Task: estimate the ML-DFT (r2SCAN) result for orthorhombic Cu₃AlSr₄ (No. 25).
Answer: shear sound velocity 1.76 km s⁻¹

Q: What does ML-r²SCAN+rVV10 give for triclinic C₁₄H₂₀O₃ (No. 2)?
A: The shear sound velocity is 2.17 km s⁻¹.

Q: What does ML-r²SCAN+rVV10 give for orthorhombic Tl₅Cs₃Sb₂Se₈ (No. 62)?
A: The shear sound velocity is 1.21 km s⁻¹.

Q: What does ML-DFT (r2SCAN) give for rhombohedral Zn₄Zr₃Y (No. 166)?
A: The shear sound velocity is 2.53 km s⁻¹.

Q: What does ML-r²SCAN+rVV10 give for orthorhombic Bi₂Sc₃Te (No. 63)?
A: The shear sound velocity is 2.36 km s⁻¹.

Task: estimate the ML-r²SCAN+rVV10 result for triclinic C₂H₅KN₃O₄VS (No. 2).
Answer: shear sound velocity 2.03 km s⁻¹

Task: estimate the ML-r²SCAN+rVV10 result for K2Mn3S4 (Immm).
Answer: shear sound velocity 2.44 km s⁻¹

Task: estimate the ML-r²SCAN+rVV10 result for C10H8N6 (P21).
Answer: shear sound velocity 2.15 km s⁻¹